Estimates, from a fitted model

compound | ML-estimated shear modulus [GPa]
NbGaFe2: 120
SnNi2: 49.5
Ti0.9Ga0.1: 51
PdCa: 22.4
Gd0.02Mg0.98H2O2: 37.0
BTe0.1S0.9: 37.0
Ni2O: 56
Li3CeYb2Sn3: 29.3